Q: What does ML-r2SCAN+rVV10 give for a film of Al3Sc(111) on Li2SiO3(100) (lithium metasilicate type) (remark: this method failed a lab check)?
A: The interface separation energy is 0.51 J/m².

Q: What does ML-r2SCAN give for amorphous Ge52As9S30Se9 (remark: a learned potential made the glass)?
A: The DC dielectric constant is 19.2.

Q: What does ML-LDA give for the (20-25) surface of ThB2C (space group R-3m)?
A: The work function φ is 3.31 eV.

Task: estimate the ML-r2SCAN result for a single barium impurity atom in Au.
Answer: impurity solution energy relative to its pure element -0.27 eV

Q: What does ML-r2SCAN with HSE06 band edges give for a film of TiIr on GaN(000-1) (remark: this method failed a lab check)?
A: The n-type Schottky barrier height is 0.70 eV.

Q: What does ML-r2SCAN+rVV10 give for K4H2BrCl (space group P2/m, #10)?
A: The electron band mass is 0.67 m_0.

Task: estimate the ML-r2SCAN+U result for SnB2O4 (space group Pbcn, #60) (for T = 300 K).
Answer: lattice thermal conductivity without isotope scattering 3.12 W m-1 K-1

Q: What does ML-r2SCAN+rVV10 give for a film of NiAl(110) on BaWO4(001) (scheelite type) (remark: this method failed a lab check)?
A: The interface separation energy is 0.60 J/m².

Q: What does ML-r2SCAN+rVV10 give for CeK2F6 (space group P-31m, #162)?
A: The effective mass (holes) is 12.8 m_0.

Q: What does ML-r2SCAN give for a dilute Se solute in Ni (space group Fm-3m)?
A: The impurity solution energy relative to its pure element is 0.60 eV.

Task: estimate the ML-r2SCAN result for a (110)-oriented GaPdAgO4 surface (space group Imma, #74) (from the bulk band edges).
Answer: ionisation energy 5.57 eV

Q: What does ML-r2SCAN+rVV10, quasi-harmonic to first order give for Mo3Sc4 (space group Cm, #8)?
A: The direction-averaged linear expansion coefficient α_L(300 K) computed with the r2SCAN functional is 8.0 ×10⁻⁶ K⁻¹.

Task: estimate the ML-HSE06 result for CuBiNaTeO6 (space group Pc, #7).
Answer: heat of formation -1.12 eV per atom

Task: estimate the ML-r2SCAN result for Mo3InCaCsF16 (space group I4/mcm, #140).
Answer: effective mass (holes) 15.7 m_0

Q: What does ML-RPBE give for a (20-1)-oriented Mg2Mn surface (space group Cm, #8)?
A: The oxygen adsorption energy calculated with the RPBE functional is -1.70 eV.

Task: estimate the ML-r2SCAN result for Al2PtTi3C (space group Fd-3m, #227).
Answer: bulk modulus B_0 179 GPa